Surrogate-model predictions for known or invented materials.

With ML-r²SCAN+rVV10 with HSE06 band edges, we obtain for orthorhombic PbO(100)/cubic Si(110), fit 3 a conduction-band edge of the film above that of the substrate of 1.1 eV.